crystal & symmetry & system & theory & remark & result \\
\hline
SrS$_{3}$ & Aea2 & N substitutional on S (NS) & ML-r²SCAN+rVV10 with HSE06 band edges & further charges may be stable & charge-state transition level (0/1-) referenced to the VBM 1.18 eV \\
distorted antiperovskite Ca$_{3}$AsN(100) with an orthorhombic Pb$_{3}$O$_{4}$(100) overlayer & - & - & ML-r²SCAN+rVV10 with HSE06 band edges & - & hole barrier from Pb$_{3}$O$_{4}$ into Ca$_{3}$AsN -1.60 eV \\
Ca6Sr4V6O25 & P3 & - & ML-r2SCAN meta-GGA & - & B$_{0}$ 77 GPa \\
hexagonal ZnO(10$\bar{1}$0) with a rosiaite-type PbSb$_{2}$O$_{6}$(11$\bar{2}$0) overlayer & - & - & ML-r²SCAN+rVV10 with HSE06 band edges & - & hole barrier from PbSb$_{2}$O$_{6}$ into ZnO 0.05 eV \\
Se$_{6}$H$_{10}$Br$_{4}$O$_{8}$S$_{2}$Zn & P$\bar{1}$ & - & ML-r²SCAN+rVV10 & without LO-TO splitting & top zone-centre optical mode 3655 cm-1 \\
LaCu$_{2}$Ge$_{2}$ & I4/mmm & neutral Cu vacancy (VCu), copper-rich environment & ML-r2SCAN meta-GGA & - & ΔE$_{f}$ 0.82 eV \\
KLi$_{6}$BiO$_{6}$ & R$\bar{3}$m & - & ML-r2SCAN meta-GGA & - & low-frequency dielectric constant 9.4 \\
Sr3Sc4O8 & C2/m & (001) surface & ML-r2SCAN meta-GGA & - & electron work function 3.05 eV \\
GaY$_{2}$N$_{3}$ & Cc & Y self-interstitial (Y$_{\mathrm{i}}$) & ML-r²SCAN with HSE06 band edges & further charges may be stable & charge-state transition level (1+/0) referenced to the VBM 2.65 eV \\
NiPd$_{2}$PCo$_{4}$ & P4/mmm & (112) surface plane & ML-DFT (PBEsol) & - & electron work function 4.94 eV \\
a-P$_{0.73}$Ti$_{0.27}$O$_{x}$ & - & - & ML-r²SCAN+rVV10 & a learned potential made the glass & modulus of elasticity in tension 63 GPa \\
a-Lu$_{0.6}$La$_{0.4}$O$_{1.5}$/InP interface & - & - & ML-r²SCAN with hybrid band edges & a learned potential made the glass; this method failed a lab check & conduction band offset (Lu$_{0.6}$La$_{0.4}$O$_{1.5}$ relative to InP) 2.48 eV \\
NaTaO3 & Pc & - & ML-DFT (PBEsol) & - & high-frequency dielectric constant 5.14 \\
KGdGe2O6 & C2/c & (110) surface & ML-r2SCAN meta-GGA & - & ionization potential (IP) 6.27 eV \\
Bi$_{2}$SrTe$_{4}$ & R$\bar{3}$m & (10$\bar{1}$7) surface plane, from the bulk band edges & ML-HSE06 hybrid DFT & - & ionization potential (IP) 5.04 eV \\
a-Ge–Si–Se (24 at.% Ge, 37 at.% Si and 39 at.% Se) & - & - & ML-r²SCAN+rVV10 & a learned potential made the glass & modulus of elasticity in tension 42.5 GPa \\